Crystal; Space group; Case; Functional; Remark; Result
GaGeSiP; #9; C(P); ML-r2SCAN with HSE06 band edges; further charges may be stable; acceptor ionization energy (0/−1) 0.02 eV
Ca2TeS; R-3m; -; ML-r2SCAN+rVV10; -; hole effective mass m_p* 0.63 mₑ